Estimated by a model fitted to DFT

Calculations on Co migration by the interstitial mechanism in MgO (space group Fm-3m) (rock-salt, charge +3) with ML-predicted HSE yield a migration barrier of 0.89 eV.